Surrogate-model predictions

estimated hybrid DFT (HSE06) predicts that migration of the phosphorus interstitial in 3C-SiC in F-43m, no. 216 (charge state +1) has a migration barrier of 1.85 eV. ML-DFT (r2SCAN) gives migration of the phosphorus interstitial in hexagonal La2O3 in P-3m1, no. 164 (charge state +3) a migration barrier of 1.92 eV. ML-estimated DFT (r2SCAN) predicts that migration of the silver interstitial in tetragonal ZrO2 in P4_2/nmc, no. 137 (charge state +2) has a migration barrier of 1.86 eV. ML-predicted hybrid DFT (HSE06) gives migration of the copper interstitial in orthorhombic YF3 in Pnma, no. 62 (charge state +1) a migration barrier of 1.06 eV. surrogate DFT (r2SCAN) predicts that Cu migration by the interstitial mechanism in BN in F-43m (zinc-blende, charge 0) has a migration barrier of 0.59 eV. ML-predicted DFT (r2SCAN) gives W migration by the interstitial mechanism in Ga2O3 in C2/m (β-phase, charge 0) a migration barrier of 1.29 eV. surrogate DFT (r2SCAN) gives migration of the manganese interstitial in zircon-type HfSiO4 in I4_1/amd, no. 141 (charge state +4) a migration barrier of 0.77 eV. ML-estimated hybrid DFT (HSE06) predicts that migration of the palladium interstitial in bulk 2H-WS2 in P6_3/mmc, no. 194 (charge state +2) has a migration barrier of 0.95 eV. ML-estimated hybrid DFT (HSE06) gives migration of the nitrogen interstitial in θ-Al2O3 in C2/m, no. 12 (charge state +1) a migration barrier of 1.77 eV. ML-hybrid DFT (HSE06) gives S migration by the interstitial mechanism in InP in F-43m (zinc-blende, charge +2) a migration barrier of 1.3 eV. surrogate DFT (r2SCAN) predicts that the rhenium–vacancy pair moving on the gallium sublattice in zinc-blende GaP in F-43m, no. 216 (charge state -2) has a migration barrier of 2.38 eV. surrogate DFT (r2SCAN) predicts that migration of the chromium interstitial in polar orthorhombic HfO2 in Pca2_1, no. 29 (charge state +1) has a migration barrier of 2.63 eV.